Estimates, from a fitted model

Columns: ML-estimated band-gap energy [eV]; ML-estimated melting point [kelvins]; ML-estimated highest phonon frequency [wavenumbers]; ML-estimated static dielectric constant
Sr2Ag5As3S12: 2.06 955 410 12
Na0.9Cu0.1In5S8: 2.06 1257 355 15
Li2Hg3Mo2SO13: 3.53 896 1166 12
Rb0.5Na0.5I: 5.44 817 123 6.0
RbGeCuHgSe4: 1.39 931 292 13
HgIO3: 3.13 702 753 12
SSe2: 2.08 458 343 9
Sr2Li3Ca6Fe3Si7: 0.43 1366 408 21
NiReH9 (P63/mmc): 3.70 467 2275 9
BiOsSe: 0.29 1488 265 30
Na2PbCoCl7: 3.15 632 297 7.6
Rb2ZrBr6: 3.41 1013 232 9
LaP2IO9: 5.27 1114 1173 9
Rb0.6Cs0.4CSN: 5.06 493 2065 6.3
P2Se2O: 2.45 540 913 9
GaAgSn3S8: 1.88 1026 398 12
La0.94Ce0.06Zn3P3: 0.37 1479 335 24
Co2As4S11: 1.64 719 433 12
Ga3Ag2PS8: 2.92 1089 520 10
Cd1.004Mg0.982Fe0.011Ba0.0008Sr0.0023C2O6: 4.83 1291 1453 7.8
Sr2NiSO6: 4.07 1650 1055 10
Mo0.86W0.14O3: 2.73 1062 1034 24
Ca2YNbTe6: 0.61 1427 242 21
In0.28Ga0.72As: 1.06 1292 262 14
Cu1.75Ni0.25O (Pn-3m): 2.36 1474 623 7.7
Ti1.29CuSn0.71S4: 0.53 1179 377 46
GaAlSb2: 1.20 1034 327 14
orthorhombic AsO0.45Cl2.55 (No. 19): 4.24 280 725 6.6
S2NaYb0.9Cr0.1: 2.21 1546 293 12
orthorhombic Mg0.96Mn0.04VAgO4 (No. 62): 2.52 1282 877 10
Sr2Cu0.99Fe0.01WO6: 2.38 1943 852 21
Ga2SnGePb3O12: 2.75 1303 805 24